Calculated results with some random noise added

- ferroelectric orthorhombic hafnia, F_{O}–Al_{Hf} pair: approximate DFT-HSE06 transition level ε(0/2−) measured from the VBM 5.58 eV